Calculated results with some random noise added

With approximate HSE06, we obtain for F at an interstitial site and P substituting for Si side by side in alpha-quartz SiO2 (P3221) (remark: P_Si–F_i(0) is lower with its parts further apart; the host may rearrange around P_Si–F_i(-2)) a E(0/-2) − E_VBM of 7.23 eV.
Calculations on the Zn-on-Al substitution next to Ti occupying one Al site in α-Al2O3 with approximate HSE06 yield a +1/0 ionization level above the VBM of 0.28 eV.